## hexagonal Y6PtBi2 [#189]
ML-r2SCAN+rVV10 results
cohesive energy with spin-orbit coupling: 4.80 eV/atom

## tetragonal Sc2Ti4Zn9 [#115]
ML-r²SCAN results
cohesive energy with spin-orbit coupling: 2.93 eV/atom